About these data: all values are estimated by a machine-learned model of the named method and are neither calculated nor measured. Some random noise has been added.

The surrogate HSE06 prediction for the binding energy (drop in energy from two distant neutral defects to one neutral pair) of a vacant O site with substitutional Fe on the Ti site as its nearest neighbour in TiO2 (I41/amd) is 2.74 eV.
If you need the binding energy (separated minus paired, all defects neutral) for a complex of N occupying one S site and the Na interstitial at nearest-neighbour separation in MoS2 (P63/mmc), surrogate HSE06 gives about 2.15 eV.
The value we adopt for the surrogate HSE06 defect-defect binding energy of the 1NN complex of Cl occupying one N site with Cu at an interstitial site in BN (F-43m) (remark: all defects neutral) is 1.19 eV.
The binding energy obtained with surrogate HSE06 for the Cl interstitial in the first coordination shell of the Nb interstitial in bulk 2H-WS2 (remark: all defects neutral) is about 1.79 eV.
The surrogate HSE06 functional places the binding energy (cost of moving the two defects far apart, all species neutral) for one P atom in place of a host O atom in the first coordination shell of an extra B atom between lattice sites in HfZrO4 (Pc) at about 3.5 eV.
The short answer is that the surrogate HSE06 neutral binding energy (referenced to the two isolated neutral defects, positive if pairing is favoured) for the nearest-neighbour pair of Co at an interstitial site and Na at an interstitial site in CdTe is 1.0 eV.
Estimated binding energy (neutral pair relative to its separate neutral parts, positive if bound) for SnO (P4/nmm) containing Zn at a site normally held by Sn and one Nb atom in place of a host Sn atom as nearest neighbours (surrogate HSE06): 0.54 eV.
The defect-pair binding energy (all species neutral, positive for attraction) that surrogate HSE06 assigns to the P-on-Hf substitution and an interstitial Ta atom side by side in Hf0.5Zr0.5O2 in hafnia's polar orthorhombic form, with Hf and Zr in alternate (001) planes is 4.04 eV.
Property: pair stabilization energy (energy saved by combining two neutral defects into a neutral complex); system: the nearest-neighbour pair of substitutional W on the Si site and one W atom in an interstitial position in zircon, ZrSiO4; surrogate HSE06 value: about 4.14 eV.
